Rough figures, taken from calculations and perturbed at random

With approximate r2SCAN, we obtain for interstitially diffusing Hf [+2] in α-quartz SiO2 (remark: The lowest form's or the saddle's largest moves, in the smaller cell and then in HSE06, add up to over 0.8 Å, so HSE06's value is less sure; At the highest saddle the closed shell isn't the lowest electronic state) a migration energy (along [0 0 1]) of 1.3 eV.

With approximate HSE06, we obtain for Sr substituting for Hf as a nearest neighbour of H at an interstitial site in o-HfO2 (Pca21) a binding energy (positive if they attract) (Sr_Hf(-2) + H_i(-1) → Sr_Hf–H_i(-3)) of 0.31 eV.

Calculations on the 1NN complex of one S atom in place of a host Si atom with the Sn_Si substitutional defect in diamond cubic Si with approximate HSE06 yield a binding energy (positive if they attract) (S_Si(+1) + Sn_Si(0) → S_Si–Sn_Si(+1)) of 0.45 eV.

With approximate HSE06, we obtain for the Mn_Ga-V_Ga complex in wurtzite GaN a binding energy (positive if they attract) (Mn_Ga(-1) + v_Ga(-1) → Mn_Ga–v_Ga(-2)) of 0.89 eV.

With approximate HSE06, we obtain for La on Al's site next to Zn on Al's site in α-Al2O3 (remark: La_Al–Zn_Al(+3) may not be converged; the host may rearrange around La_Al–Zn_Al(+3)) a binding energy of the +3 complex of -0.62 eV.

Calculations on the nearest-neighbour pair of substitutional Ta on the Hf site and a single Sr atom replacing Hf in HfZrO4 (Pc) (an ordered alloy) with approximate HSE06 (remark: Sr_Hf–Ta_Hf(-6) can rearrange into a lower defect; some electrons of Sr_Hf–Ta_Hf(-6) may be the host's own; Sr_Hf–Ta_Hf(-6) may not be converged; some electrons of Ta_Hf(-4) may be the host's own) yield a binding energy at E_F = the conduction band's bottom of -0.68 eV.

With approximate HSE06, we obtain for the C_Si-F_i pair in 4H-SiC (remark: the host may rearrange around C_Si–F_i(+1); C_Si–F_i can rearrange into a lower defect) a transition level above valence band (+1/-1) of 1.96 eV.

Calculations on substitutional C on the O sublattice next to Mg replacing a Ga atom in β-Ga2O3 with approximate HSE06 yield a complex binding energy, C_O(0) + Mg_Ga(-1) → C_O–Mg_Ga(-1) of -1.43 eV.

With approximate HSE06, we obtain for a complex of Hf substituting for Al and Y at a site normally held by Al at nearest-neighbour separation in 2H-AlN a thermodynamic charge transition level (0/-1) from the valence band of 5.21 eV.